# Output of a DFT surrogate for known or invented materials (not first-principles results)

Q: What does ML-r²SCAN give for Cs2KBiCl6 (Fm-3m, cubic)?
A: The heat of formation is -1.92 eV per atom.

Task: estimate the ML model of a dielectric-dependent hybrid with spin–orbit coupling result for the β-(Al0.125Ga0.875)2O3/β-Ga2O3 heterojunction, coherently strained to (010)-oriented β-Al0.5In0.5GaO3 (remark: this method failed a lab check).
Answer: valence-band offset (β-Al0.25Ga1.75O3 minus β-Ga2O3) 0.03 eV

Q: What does ML-RPBE give for the (10-14) surface plane of Al31NbO48 (R3, rhombohedral)?
A: The H adsorption energy (RPBE) is -0.44 eV.

Task: estimate the ML-r2SCAN+rVV10 with HSE06 band edges result for Ag (001) on top of AlN (11−20).
Answer: n-type Schottky barrier 2.97 eV

Q: What does ML-r2SCAN+rVV10 give for In–Ge–O glass (20.6 at.% In, 16.2 at.% Ge and 63.2 at.% O) (remark: a learned potential made the glass)?
A: The tensile modulus is 93 GPa.

Task: estimate the ML-r2SCAN+rVV10 with HSE06 band edges result for Ca3VN3 (100) on top of Ca4P2O (001).
Answer: valence-band offset (Ca3VN3 minus Ca4P2O) 0.14 eV

Q: What does ML-r2SCAN and r2SCAN+rVV10 give for AgIn4GaSe8 (P-42m, tetragonal)?
A: The ion-clamped dielectric constant is 7.29.

Q: What does ML-r²SCAN give for Zr2NiBi3 (P-4m2, tetragonal)?
A: The estimated bandgap energy is 0.00 eV.

Q: What does ML-r²SCAN give for SrAg2SnSb (I4mm)?
A: The bulk elastic modulus is 56 GPa.

Q: What does ML-r²SCAN give for the (10-2) surface plane of Cs2AgBiO3 (P21/m, monoclinic)?
A: The specific surface energy is 0.16 J/m^2.

Q: What does ML-r2SCAN+rVV10 with HSE06 band edges give for Ca3AsN (100) with a Ti3InN (110) overlayer (remark: this method failed a lab check)?
A: The n-type Schottky barrier is 0.54 eV.

Task: estimate the ML-RPBE result for the (110) surface plane of TiNbC2 (P4/mmm, tetragonal).
Answer: RPBE adsorption energy of H2O -0.27 eV

Task: estimate the ML-r²SCAN result for BaY5SiGe3C (Cmcm).
Answer: plasma frequency ω_p 1.90 eV

Q: What does ML-r2SCAN with HSE06's shift give for GeSeS glass (atomic ratio Ge:Se:S = 11:50:39) (remark: a learned potential made the glass; this method failed a lab check)?
A: The estimated optical band gap (Tauc) is 1.86 eV.

Task: estimate the ML-HSE result for La6As2Te3B (C2/m, monoclinic).
Answer: estimated bandgap energy 0.00 eV

Q: What does ML-r2SCAN+rVV10 give for the Ti2AlC (0001)/B6P (0001) interface (remark: this method failed a lab check)?
A: The ideal work of separation is 5.32 J/m^2.

Q: What does ML-HSE06 with spin-orbit coupling where it matters, over all directions give for In6WO12 (C222, orthorhombic)?
A: The electron effective mass m* is 0.30 mₑ.

Task: estimate the ML-r²SCAN result for the Ru(Te) alloy at 800 K.
Answer: Gibbs energy of GB segregation -1.00 eV

Q: What does ML-r²SCAN give for the (112) surface of Zr2VAuN (P4/mmm)?
A: The specific surface energy is 2.08 J/m^2.

Q: What does an ML model of the study of adsorption in HSE06 (starting from r2SCAN's structures) give for the (210) surface plane of MoIrLi (F-43m, cubic)?
A: The HSE06 ΔE_ads(O) is -1.76 eV.

Q: What does ML-HSE give for ordered Y3Ta0.5Nb0.5O7 (Cm, monoclinic)?
A: The estimated bandgap energy is 4.63 eV.

Q: What does ML-HSE give for the (001) surface of RbBeAs (C2/m) (from the bulk band edges)?
A: The valence band maximum below the vacuum level is 1.72 eV.

Task: estimate the ML-r²SCAN result for KZnF3 (P3112, trigonal).
Answer: effective mass (holes) 2.71 mₑ

Q: What does ML-TASK give for Fe2Ge2Bi2S5 (P321, trigonal)?
A: The estimated bandgap energy is 0.38 eV.